Properties predicted by machine learning for real and hypothetical materials.

## K$_2$Pu$_3$MnCdBr$_{15}$ [P$\bar{1}$]
ML-r2SCAN+rVV10 shifted to the HSE06 gap results
direct absorption at 589 nm: 0.1 per μm

## MgTe$_3$Se$_3$O$_{13}$ [Immm]
ML-r2SCAN+U shifted to the HSE06 gap results
direct absorption at 589 nm: 0.0 per μm